{"compound": "amorphous HfO2 with a Mn3Bi metal gate", "method": "ML-r²SCAN", "remark": "a learned potential made the glass; this method failed a lab check", "effective work function [eV]": 4.18}
{"compound": "ErSi/3C-SiC(110) Schottky junction", "method": "ML-r²SCAN", "interface energy [J/m²]": 2.21}
{"compound": "Fe3Si/ZnTe(001) Schottky junction", "method": "ML-r2SCAN with HSE06 band edges", "remark": "this method failed a lab check", "electron barrier [eV]": 1.37}
{"compound": "Zr2AgSi", "space_group": "I4/mcm", "method": "ML-r²SCAN", "predicted band gap [eV]": 0.00}